# Values estimated by a neural network for real and hypothetical materials

Calculations on KLi3Si3GeO10 in C2/m with ML-r²SCAN+rVV10 yield an energy separation between the two lowest conduction bands of 1.66 eV.
Calculations on SrCaSe$_{2}$ in P2$_{1}$/m with ML-r²SCAN+rVV10 yield an energy separation between the two lowest conduction bands of 0.31 eV.